About these data: all values are estimated by a machine-learned model of the named method and are neither calculated nor measured. Some random noise has been added.

The entry for Ge containing one O atom in an interstitial position attached to a monovacancy with three Se substituted in its first shell records the ML-predicted DFT-HSE06 trap binding energy (last interstitial only, all species neutral, positive if trapped) as 0.8 eV.
For an overlayer of Ta(110) on Ti-terminated Ti5Si3(0001) with 1.1e15 C atoms per square centimetre at the buried interface (remark: not checked against measurements), the relaxed separation work (lower of the values for leaving the impurity on the film or on the substrate) expected from ML-predicted DFT-r2SCAN is 3.6 J/m².
The ML-predicted DFT-HSE06 prediction for the binding energy (positive if they attract) (between neutral defects) of a pair made of a substitutional vanadium impurity at the tin site and a substitutional germanium impurity at the tin site in α-OSn is 0.71 eV.
In the case of the complex formed by substitutional ruthenium on the molybdenum site and vanadium in an interstitial position in 2H-MoS$_2$, the E$_{bind}$ (neutral defects, energy released on pairing) from ML-predicted DFT-HSE06 is 2.08 eV.
